Estimated by a model fitted to DFT

| crystal | space group | system | method | fixed-charge binding energy (q = -1) [eV] |
|---|---|---|---|---|
| monoclinic HfO2 | P21/c | Mo on Hf's site next to Ta on Hf's site | ML-HSE06 | 0.14 |